Surrogate-model predictions

Calculations on R-3m Sb(0001) on R-3c PrAlO3(01-12) with ML-estimated r2SCAN+rVV10 (remark: this method failed a lab check: work of separation) yield an interface separation energy of 0.61 J/m2. With ML-estimated r2SCAN+rVV10, we obtain for cubic TiRu(100) with an orthorhombic divanadium carbide (010) overlayer an interface separation energy of 4.67 J/m2. Calculations on tetragonal Si3Ge(112) [diamond structure (110)] with a cubic HoMg(100) overlayer with ML-estimated r2SCAN+rVV10 (remark: this method failed a lab check: work of separation) yield an interface separation energy of 3.13 J/m2. With ML-estimated r2SCAN+rVV10, we obtain for I41/a SrZnF4(101) on Pnma SrGd2O4(001) an interface separation energy of 1.42 J/m2.